Machine-learning estimates, not calculations

sapphire (Al2O3), C on O's site next to interstitial F; estimated HSE06; binding energy of the +2 complex 3.34 eV
4H-SiC, Al occupying one Si site next to substitutional Al on the Si site; estimated HSE06; binding energy for Al_Si(-1) + Al_Si(-1) → Al_Si–Al_Si(-2) -0.52 eV